Estimates only: a machine-learned model predicted what each named method would give, and no value below is a calculation or measurement. Some random noise has been added.

If estimated HSE06 is used for a vacancy whose nearest neighbours include two P in silicon with one Co atom in an interstitial position attached, the resulting attachment energy (one extra neutral interstitial joining a neutral cluster, positive if bound) is 3.8 eV.
For Fe at an interstitial site immediately neighbouring an extra Cl atom between lattice sites in silicon, we find the estimated HSE06 neutral complex binding energy to be 0.3 eV.
The estimated HSE06 result for the pairing energy (isolated neutral defects minus neutral pair, positive if bound) of a defect pair in Ge (Fd-3m) with an extra Ru atom between lattice sites next to one Ag atom in an interstitial position is 0.9 eV.
Result for a pair of adjacent defects in SiGe (F-43m) comprising a single Ag interstitial and the Ag interstitial, estimated HSE06 level, pair binding energy (energy of the isolated neutral defects minus that of the neutral pair): about 0.9 eV.
Estimated HSE06 predicts the binding energy (separated minus paired, all defects neutral) for a pair of adjacent defects in germanium comprising substitutional Pd and an interstitial Cl atom to be about 1.0 eV.
For Be substituting for Si as a nearest neighbour of substitutional Be on the Si site in Si (Fd-3m), estimated HSE06 gives the neutral complex binding energy as about 0.82 eV.
If you need the association energy (energy released on pairing, with all species neutral) for Pd on the Ge sublattice and the F interstitial side by side in Ge, estimated HSE06 gives about 1.3 eV.
With the estimated HSE06 functional, the interstitial detachment energy (cost of moving the added interstitial far from the cluster, all species neutral) for the B3V cluster in Si (Fd-3m) after capturing an extra Cu atom between lattice sites works out to 2.7 eV.
For the binding energy of a defect pair in SiGe, ordered as zinc blende (the real alloy is random) with one Na atom in an interstitial position next to the As-on-Si substitution (remark: all defects neutral), estimated HSE06 yields 0.7 eV.
The entry for germanium containing substitutional Re and W at an interstitial site as nearest neighbours records the estimated HSE06 neutral-pair binding energy (positive when the pair is more stable than its separate neutral parts) as 2.08 eV.
According to estimated HSE06, the total binding energy (fully separated minus clustered, neutral charge states throughout) for a dopant-vacancy complex of composition SeBi3V in Ge equals 6.90 eV.
Within the estimated HSE06 approximation, the pair binding energy (neutral charge states, negative if unbound) for a complex of the Cu interstitial and one Zr atom in place of a host Ge atom at nearest-neighbour separation in SiGe, ordered as zinc blende (the real alloy is random) takes the value about 0.6 eV.
Property: trap binding energy (last interstitial only, all species neutral, positive if trapped); system: the defect in germanium made by adding an extra Ni atom between lattice sites to a monovacancy with one Mg substituted in its first shell; estimated HSE06 value: 2.1 eV.
Estimated HSE06 | a defect pair in SiGe, ordered as zinc blende (the real alloy is random) with an extra S atom between lattice sites next to substitutional Cr on the Ge site (remark: all defects neutral) | defect-defect binding energy | 1.5 eV
Going by estimated HSE06, the complex binding energy (sum of the two neutral formation energies minus that of the neutral pair) for substitutional Pt on the Ge site next to an interstitial Ag atom in SiGe, ordered as zinc blende (the real alloy is random) should be about 1.9 eV.
